Machine-learned estimates follow: all values approximate what the named method would give, and none is a calculation or measurement. Some random noise has been added.

If you need the E<sub>b</sub> for neutral pair from neutral constituents (positive = bound) for a nearest-neighbor Te<sub>O</sub>–Ag<sub>i</sub> pair in ferroelectric orthorhombic hafnium oxide, estimated DFT-HSE06 gives 0.4 eV.
For a film of Na (110) on B-terminated MoB2 (0001) with Mg impurities at 1.1e15 cm⁻² at the interface (remark: this method has passed no lab check, and failed one on pairs that react), estimated r2SCAN+rVV10 gives the relaxed separation energy per unit area as 1.4 J/m2.
Density functional theory with estimated DFT-r2SCAN puts the work of separation (relaxed separated slabs minus the joined interface, per unit area, with the impurity on its preferred side) for the W (110)/IrO2 (100) interface with 14.2 atoms/nm² of S (remark: not checked against measurements) at about 0.5 J/m2.
The table lists the estimated DFT-r2SCAN segregation energy (minimum dopant energy over interface sites minus its energy within the semiconductor) for an interstitial Au atom at the buried interface of Fe3Si-covered Si (111) (remark: an idealized interface) as -2.56 eV.
Estimated r2SCAN+rVV10 | the Sn (100)/PtSi (111) junction incorporating 9.8e14 atoms/cm² of F (remark: this method has passed no lab check, and failed one on pairs that react) | relaxed work of separation | about 0.4 J/m2
In estimated DFT-HSE06, the pairing energy (positive = bound) for neutral defects associated with a substitutional Na impurity adjacent to a Mn interstitial defect (Na_Si–Mn_i) in Si (silicon) is 2.3 eV.
According to estimated DFT-r2SCAN, the relaxed interfacial work of separation for W (110) in contact with α-cristobalite-type SiO2 (101) across an interface containing H at 1 monolayer coverage (remark: not checked against measurements) equals 0.2 J/m2.
The bulk-to-interface transfer energy (dopant energy at the best interface site minus that in the semiconductor) obtained with estimated DFT-r2SCAN for interstitial Cr at the interface between Eu and SiGe (100) (remark: an idealized interface) is -2.8 eV.
Question: For AgMg (110) on IrO2 (100) with H at a dose of 4.7e14 cm^-2 between them (remark: this method has passed no lab check, and failed one on pairs that react), what is the relaxed separation energy per unit area in estimated r2SCAN+rVV10? Answer: 3.5 J/m2.
For the Ge_Al–Cᵢ pair in alpha-aluminum(III) oxide, the complex binding energy for neutral defects (energy cost of separating the pair) at the estimated DFT-HSE06 level of theory is 4.2 eV.
We report the estimated DFT-r2SCAN segregation energy for an interstitial Pt atom at the interface of Si (110) with an overlayer of Pd (fcc) (remark: an idealized interface) as -2.6 eV.
The predicted binding energy of the complex (positive = bound) for neutral defects for Al on Hf's site next to interstitial Na in HfSiO4 (I41/amd), using estimated DFT-HSE06, is 6.9 eV.
Applied to an interface holding N at an areal density of 11.0 nm^-2 between Na (110) and Sc2O3 (110) (remark: this method failed a lab check: a work of adhesion's change between two substrates), estimated r2SCAN+rVV10 gives the work of separation (relaxed, with the impurity staying on whichever surface gives the lower energy) as 0.78 J/m2.
Estimated DFT-r2SCAN predicts the dopant segregation energy for a single As atom replacing Si in the interfacial region of Ta2B/Si (110) (remark: an idealized interface) to be -0.9 eV.
